orthorhombic Ra4TiIrO8 [Cmmm] by ML-HSE06 -> ε∞ 4.71
Zr6MnZn5 [P4/mmm], (101) surface by ML-r²SCAN -> surface formation energy 1.90 J m-2
orthorhombic ZnB6TeS [Pmm2] by ML-HSE06 -> ε∞ 7.80
ScGa2–α-Ga2O3 (0001) interface by ML-r²SCAN with HSE06 band edges (remark: this method failed a lab check) -> barrier height ΦBn 0.07 eV
Ba0.5Pb0.5Hf0.5Ti0.5O3/BaHf0.5Sn0.5O3 heterojunction, strained to KTa0.5Nb0.5O3 (001) by an ML model of a dielectric-dependent hybrid+SOC (remark: this method failed a lab check) -> hole barrier from Ba0.5Pb0.5Hf0.5Ti0.5O3 into BaHf0.5Sn0.5O3 1.14 eV
trigonal TiAl2Ge2 [P-3m1] by ML-r²SCAN -> predicted band gap 0.00 eV
osmium–β-Ga2O3 (001) interface by ML-r²SCAN -> interfacial energy 3.37 J m-2
tetragonal BaPdTe [I41md], Te-site N (N_Te) by ML-HSE06 (remark: further charges may be stable) -> acceptor level (0/−1) above Ev 0.60 eV
rhombohedral Mn3Cu2Zn7 [R-3m] by ML-r²SCAN -> predicted band gap 0.00 eV
triclinic Ba3Ca6Ti2Sn4H42 [P1] by ML-HSE06 -> predicted band gap 3.07 eV
AgTa0.25Nb0.75O3/silver niobate heterojunction, strained to AgTa0.25Nb0.75O3 (001) by an ML model of a dielectric-dependent hybrid+SOC (remark: this method failed a lab check) -> electron barrier from AgTa0.25Nb0.75O3 into AgNbO3 -0.11 eV
AlP0.8125Sb0.1875/AlP on InP(001) by ML-HSE06+SOC (remark: this method failed a lab check) -> electron barrier from AlP0.8125Sb0.1875 into AlP -0.07 eV